Estimates from a network trained on simulations for materials that may not exist (not simulated directly):

Compound & Symmetry & Functional & Remark & ω_max(Γ) [cm⁻¹] \\
\hline
Mg3Po2S & Immm & ML-r²SCAN & without LO-TO splitting & 273 \\
Ba2(Se2O5)(SeO3) & P2/c & ML-r²SCAN & without LO-TO splitting & 864 \\
Ba2IrO4 & I4_1/acd & ML-r²SCAN & without LO-TO splitting & 646 \\
La3Gd2B3O12 & Pc & ML-r²SCAN & without LO-TO splitting & 1198 \\
K2PtP2 & Cmcm & ML-r²SCAN+rVV10 & without LO-TO splitting & 509 \\
SrCaY4S8 & R3m & ML-r²SCAN+rVV10 & without LO-TO splitting & 334 \\
TaVO4 & P2/c & ML-r²SCAN+U & without LO-TO splitting & 825 \\
Sr6MnO8 & Fm-3m & ML-r²SCAN+U & without LO-TO splitting & 501 \\
Rb2LuIrO6 & Fm-3m & ML-r²SCAN & without LO-TO splitting & 753 \\
C2H6N8O5 & P-1 & ML-r²SCAN & without LO-TO splitting & 3295 \\
Li3AuO2 & P4_2/mnm & ML-r²SCAN & without LO-TO splitting & 694 \\
Cd3Te2Se & Cc & ML-r²SCAN+rVV10 & without LO-TO splitting & 180 \\